hexagonal Ho4SnC2O [P-6m2] was studied in ML-r2SCAN, where its ε″ (interband, 0.75 eV) equals 8.5. Y3Pt3Cu8 [Pmmm] was studied in ML-r2SCAN, where its density of states at the Fermi energy including spin-orbit interaction equals 0.413 per eV per atom. Within ML-r2SCAN+U and HSE06, SrNi2Ti2O7 [I4/mmm] is found to have an absolute infrared intensity of the most intense band of 5761 km/mol. Within ML-r2SCAN+U, orthorhombic Pb2U2O7 [Imma] is found to have a maximum on-site magnetic moment of 0.97 Bohr magnetons. Fe3Cu6H9Pd8Ru4 [I4mm] was studied in ML-r2SCAN+rVV10, where its lowest-energy plasmon equals 14.1 eV. rhombohedral Th2CdSbOsBr3 [R-3m] was studied in ML-r2SCAN, where its maximum on-site magnetic moment equals 0.189 Bohr magnetons. cubic CuAlCr4Se8 [F-43m] (at 300 K) was studied in ML-r2SCAN, where its phonon frequency below which 50% of the heat is carried equals 43.5 cm⁻¹. Within ML-r2SCAN+rVV10, monoclinic ordered Na0.5Li0.5H4SN3 [P21/c] is found to have an inverse volume compressibility of 20 GPa.